Predictions of a model fitted to DFT for materials that may not exist (not simulated directly)

At the ML-r2SCAN level, non-crystalline W$_{30}$Al$_{34}$Ni$_{36}$ (remark: a learned potential made the glass) shows a material density of 10.51 g cm⁻³.
At the ML-r2SCAN, quasi-harmonic to first order level, B1 Mn2 Sb1 (P$\bar{6}$m2, no. 187) shows an average linear CTE at 300 K (r2SCAN) of 15.4 ×10⁻⁶ K⁻¹.